At the ML-DFT (r2SCAN) level, an amorphous SiO₂/HfO₂ gate stack with 75% Gd–25% Eu oxide dipole layer (remark: a learned potential made the glass; this method failed a lab check; the HfO2 is largely crystalline) shows a Vth shift of -0.451 V.

At the ML-hybrid DFT (HSE06) level, amorphous Ga83Mg17 oxynitride with 38% N (remark: a learned potential made the glass) shows an estimated E_gap (incl. tail states) of 3.12 eV.